# Surrogate-model predictions for materials that may not exist

## amorphous 44.9Ta2O5–50.7ZrO2–4.3GeO2 (mol%)
ML-r2SCAN with HSE06's shift results
remark: a learned potential made the glass; this method failed a lab check
estimated Tauc gap: 4.76 eV